Surrogate-model predictions

| Formula | Theory | Remark | W$_{sep}$ [J/m²] |
|---|---|---|---|
| P4/nmm HfSiS(001) grown on R$\bar{3}$m KErTe$_2$(10$\bar{1}$1) | ML-predicted r²SCAN+rVV10 | this method failed a lab check: work of separation | 0.21 |
| Ni(111) on a Ti-terminated Ti$_2$SC(0001) substrate | ML-predicted r²SCAN+rVV10 | this method has passed no lab check, and failed one on pairs that react | 5.15 |
| Fd-3m TiW(110) [bcc (110)] on Pbcn Mo2C(101) | ML-predicted r²SCAN+rVV10 | - | 4.93 |
| Pnma SrRuO$_3$(010) grown on P4mm BaTiO$_3$(100) | ML-predicted r²SCAN+rVV10 | this method failed a lab check: work of separation | 3.01 |
| C2/m Ni$_3$Sn$_4$(001) grown on R$\bar{3}$m Ba$_2$NF(10$\bar{1}$4) | ML-predicted r²SCAN+rVV10 | this method failed a lab check: work of separation | 1.12 |
| Fd$\bar{3}$m LuIr$_2$(100) grown on Pm$\bar{3}$m MgPd(111) | ML-predicted r²SCAN+rVV10 | - | 3.22 |
| Pm-3m SrTiO3(110) on P4/nmm LaSF(101) | ML-predicted r²SCAN+rVV10 | - | 1.51 |
| Pmmn Cu$_3$Sn(100) grown on P6/mmm SrAg$_5$(11$\bar{2}$1) | ML-predicted r²SCAN+rVV10 | - | 2.03 |
| P6$_3$22 Ni$_3$N(11$\bar{2}$1) grown on Fm$\bar{3}$m Pt(100) | ML-predicted r²SCAN+rVV10 | - | 3.98 |
| I4/mmm VNi$_3$(112) grown on P3$_1$21 GeO$_2$(10$\bar{1}$0) | ML-predicted r²SCAN+rVV10 | this method failed a lab check: work of separation | 3.25 |
| C2/m TiO(201) grown on Pm$\bar{3}$m BaZrO$_3$(100) | ML-predicted r²SCAN+rVV10 | this method failed a lab check: work of separation | 1.96 |
| R$\bar{3}$m RbLuSe$_2$(10$\bar{1}$1) grown on P2$_1$/c Ba$_3$P$_{14}$(010) | ML-predicted r²SCAN+rVV10 | - | 0.39 |